crystal & space group & system & theory & remark & result \\
\hline
Zr(0001)/Y2Si2O7(110) (thortveitite structure) & - & - & ML-r2SCAN+rVV10 with HSE06 band edges & - & n-type Schottky barrier 1.61 eV \\
Sr(001)/BeAl2O4(101) (olivine structure) & - & - & ML-r2SCAN+rVV10 & this method failed a lab check & interface separation energy 1.32 J/m² \\
Ni5Ga6O14 & Pmma & - & ML-r2SCAN & - & rigidity modulus 87 GPa \\
CdInAsS & R3m & at 300 K & ML-r2SCAN+rVV10 & - & isotope-pure lattice thermal conductivity (LTC) 12.8 W/(m·K) \\
PdS2O6Br2 & P-3 & - & ML-r2SCAN+rVV10 & - & mh 3.7 m0 \\
ordered Y3Se2.5S2.5 & P4/mmm & temp. 300 K & ML-r2SCAN+rVV10 & - & isotope-pure lattice thermal conductivity (LTC) 3.7 W/(m·K) \\
Fm-3m Co2FeAl(110) on I-42d AgAlTe2(101) & - & - & ML-r2SCAN+rVV10 & this method failed a lab check & work of separation per unit area 1.65 J/m² \\
C7H4Cu2N6 & P212121 & N vacancy & ML-r2SCAN with HSE06 band edges & further charges may be stable & (1+/0) CTL above the VBM 0.89 eV \\
K2AgAlAs2 & Ibam & - & ML-HSE06 & - & predicted band-gap energy 1.37 eV \\
(010)-oriented Ge2VO6 surface & C2/c & - & ML-r2SCAN & - & ΔE_OOH* (r2SCAN) 3.58 eV \\
ordered Hg0.5Zn0.5S & Pna21 & sulfur self-interstitial & ML-HSE06 & further charges may be stable & (1+/0) CTL above the VBM 0.62 eV \\
amorphous Hf91Co9 oxide & - & - & ML-r2SCAN with HSE06's shift & a learned potential made the glass; this method failed a lab check & predicted Tauc gap 4.64 eV \\